Estimates from a network trained on simulations for known or invented materials.

When Li(110) on CaO(001) (rock salt structure) is calculated with ML-r2SCAN+rVV10 (remark: this method failed a lab check), the work of separation is 0.66 J m⁻². We ran ML-r²SCAN on Hf26O49Se3 [P1, No. 1] and found that its Tr(κL)/3 of the isotopically pure material at room temperature (BTE, r2SCAN functional) is 4.3 W/(m K). When KLaCl4 [P2/c, No. 13] is calculated with ML-HSE06, the formation enthalpy is -2.51 eV/atom. We ran ML-HSE06 + spin-orbit coupling on the junction between In0.375Ga0.625As0.6875Sb0.3125 and In0.5Al0.5As0.625Sb0.375 (substrate: InP(001)) (remark: this method failed a lab check) and found that its electron barrier from In0.375Ga0.625As0.6875Sb0.3125 into In0.5Al0.5As0.625Sb0.375 is 0.50 eV. When Ge3Li2In4 [C2/m] is calculated with ML-r²SCAN, the predicted bandgap is 0.00 eV. We ran ML-r2SCAN+rVV10, averaged at 300 K on BiAgMo2O8 [Cm, No. 8] and found that its average effective mass of holes is 4.6 m₀. We ran ML-r²SCAN on LaSb on top of amorphous ZrO2 (remark: a learned potential made the glass) and found that its work of adhesion Wad for rigid separation is 2.18 J m⁻². When IrOs on amorphous HfO2 with 4.5 O/nm² between them is calculated with ML-r²SCAN (remark: a learned potential made the glass), the work of adhesion Wad for rigid separation is 2.16 J m⁻². We ran ML-r²SCAN on NiZn2S3 [Imm2, No. 44] and found that its shear modulus is 30.7 GPa. We ran ML-r²SCAN on Si3O4 [C222, No. 21] and found that its predicted bandgap is 2.29 eV. We ran ML-r2SCAN+rVV10 with HSE06 band edges on Cu at an interstitial site (Cu_i) in SiS2 [Ibam, No. 72] (in the growth that favours it most) (remark: further charges may be stable) and found that its E_form (EF at midgap) is 1.36 eV. We ran ML-r²SCAN on SiO2/HfO2 (amorphous, oxide dipole layer with Ba/In = 50/50) (remark: a learned potential made the glass; this method failed a lab check; the HfO2 is largely crystalline) and found that its ΔVt is -0.909 V.